Surrogate-model predictions (not calculations)

When Ba2MgSe2Br2 [C2/m] is calculated with ML-r2SCAN+rVV10 shifted to the HSE06 gap, the Abbe number is 19.
When InICl2 [P-1] is calculated with ML-r2SCAN+rVV10 shifted to the HSE06 gap, the Abbe number is 19.
We ran ML-r2SCAN+rVV10 shifted to the HSE06 gap on C12H11AlIS3O [P-1] and found that its Abbe number is 12.
When Be2AlO2N [Cc] is calculated with an ML model of an independent-particle absorption spectrum (r2SCAN, shifted to HSE06's gap), the Abbe number is 68.
When Si16H6AuCuF10P2 [P1] is calculated with ML-r2SCAN+rVV10 shifted to the HSE06 gap, the Abbe number is 8.
We ran ML-r2SCAN+rVV10 shifted to the HSE06 gap on RbBaCl6 [P2/m] and found that its Abbe number is 9.
We ran ML-r2SCAN+rVV10 shifted to the HSE06 gap on C9H8N2O3 [P21] and found that its Abbe number is 12.
We ran ML-r2SCAN shifted to the HSE06 gap on LuNbCd2In2SiO11 [Fm-3m] and found that its Abbe number is 29.
We ran ML-r2SCAN shifted to the HSE06 gap on YAgI4 [Cmmm] and found that its Abbe number is 14.
When CaIn2HfO6 [R3] is calculated with ML-r2SCAN shifted to the HSE06 gap, the Abbe number is 34.
When Ca11Si4O18Se [I4/mmm] is calculated with ML-r2SCAN shifted to the HSE06 gap, the Abbe number is 38.
When BrH4Cu(HSeO3)2Cl [Pnma] is calculated with ML-r2SCAN shifted to the HSE06 gap, the Abbe number is 34.
We ran ML-r2SCAN+rVV10 shifted to the HSE06 gap on Rb2SrCaI6 [P21/c] and found that its Abbe number is 26.
When RbAlBr4 [Cmcm] is calculated with ML-r2SCAN+rVV10 shifted to the HSE06 gap, the Abbe number is 40.
We ran ML-r2SCAN+U shifted to the HSE06 gap on Tl2CoGaF7 [Imma] and found that its Abbe number is 39.
When Sr4BiZr2SbO12 [R3] is calculated with ML-r2SCAN with independent particles and HSE06's gap, the Abbe number is 28.
We ran ML-r2SCAN+rVV10 shifted to the HSE06 gap on Ag2CdP2S6 [C2/c] and found that its Abbe number is 15.
When C3H7Br2NO2Pb [P21/c] is calculated with ML-r2SCAN+rVV10 shifted to the HSE06 gap, the Abbe number is 16.
We ran ML-r2SCAN shifted to the HSE06 gap on BaY2GeN4 [Cmcm] and found that its Abbe number is 14.
We ran ML-r2SCAN+rVV10 shifted to the HSE06 gap on C7H5O2N3 [P-1] and found that its Abbe number is 14.
We ran ML-r2SCAN shifted to the HSE06 gap on CaSi6N8 [C2/c] and found that its Abbe number is 37.
We ran ML-r2SCAN+rVV10 shifted to the HSE06 gap on RbTeRhCl6 [P312] and found that its Abbe number is 11.
We ran ML-r2SCAN shifted to the HSE06 gap on Lu2O2Se (lutetium oxyselenide) [P-3m1] and found that its Abbe number is 24.
We ran ML-r2SCAN with independent particles and HSE06's gap on BaGaH5 [Pmn21] and found that its Abbe number is 22.
When BaAl2SiS6 [P1] is calculated with ML-r2SCAN with independent particles and HSE06's gap, the Abbe number is 24.
We ran ML-r2SCAN+U shifted to the HSE06 gap on NaCoTaO4 [P4122] and found that its Abbe number is 31.
When Sr2PtGeO6 [Fm-3m] is calculated with ML-r2SCAN shifted to the HSE06 gap, the Abbe number is 14.
When LiH16RuC9NO11 [P21/c] is calculated with ML-r2SCAN+rVV10 shifted to the HSE06 gap, the Abbe number is 16.
When KCd2IO6 [R3] is calculated with ML-r2SCAN shifted to the HSE06 gap, the Abbe number is 28.
We ran ML-r2SCAN+U shifted to the HSE06 gap on SiPO3N [P1] and found that its Abbe number is 71.
When MgNiP2S7 [P-1] is calculated with ML-r2SCAN+U shifted to the HSE06 gap, the Abbe number is 12.
When Cs2LiAg3F12 [R-3] is calculated with ML-r2SCAN shifted to the HSE06 gap, the Abbe number is 19.